Learned estimates of DFT results for real and hypothetical materials (not first-principles results)

Crystal  Functional  Interface energy [J m-2]
CaGe2 on β-Ga2O3(100)  ML-DFT (r2SCAN)  -2.56
Zr₂Si/InGaP₂ (110)  ML-DFT (r2SCAN)  0.01
AuGa₂/AlGaN₂ (101̄0)  ML-DFT (r2SCAN)  1.37
ErAs on AlGaSb2(001)  ML-DFT (r2SCAN)  0.75
Au₅Sn/ZnO (0001)  ML-DFT (r2SCAN)  0.51
Nb3Au on ZnO(10-10)  ML-DFT (r2SCAN)  0.44
LaZn on ZnSe(110)  ML-DFT (r2SCAN)  -1.95
RhPb₂/N-terminated diamond (100)  ML-DFT (r2SCAN)  3.88
AgZn/diamond (110)  ML-DFT (r2SCAN)  4.35
Re₂P/AlAs (110)  ML-DFT (r2SCAN)  1.58
ZrOs/CdS (101̄0)  ML-DFT (r2SCAN)  -0.06
CaPb₃/SiGe (100)  ML-DFT (r2SCAN)  0.39
NiSb₂/SiGe (100)  ML-DFT (r2SCAN)  0.74
TaIr/ZnTe (110)  ML-DFT (r2SCAN)  1.39
Sc₂Sb/c-BN (110)  ML-DFT (r2SCAN)  1.97
RuZn₃/BeTe (110)  ML-DFT (r2SCAN)  0.90
MoRh₃/AlP (001)  ML-DFT (r2SCAN)  0.47
Sm/SiGe (100)  ML-DFT (r2SCAN)  -2.38
YGa₆/GaN (101̄0)  ML-DFT (r2SCAN)  0.81
YSn₃/Cd₂SeTe (001)  ML-DFT (r2SCAN)  -0.46
ErSi/CdZnTe₂ (001)  ML-DFT (r2SCAN)  -0.12
Ti₃SiC₂/β-Ga₂O₃ (100)  ML-DFT (r2SCAN)  -3.22
Hf₂Cu/Ge (110)  ML-DFT (r2SCAN)  -0.21
WB/β-Ga₂O₃ (2̄01)  ML-DFT (r2SCAN)  1.80
PtTe₂/Ge (111)  ML-DFT (r2SCAN)  0.40
α-FeSi₂/CdZnTe₂ (110)  ML-DFT (r2SCAN)  1.82
NbC on InGaP2(110)  ML-DFT (r2SCAN)  0.60
V/AlSb (110)  ML-DFT (r2SCAN)  0.79
Sc3In on Si(111), with segregated Sc  ML-DFT (r2SCAN)  -0.74
Hf/ZnSe (001)  ML-DFT (r2SCAN)  -0.34
NbNi₃/c-BN (001)  ML-DFT (r2SCAN)  3.89
Pt on H-terminated diamond(110)  ML-DFT (r2SCAN)  0.87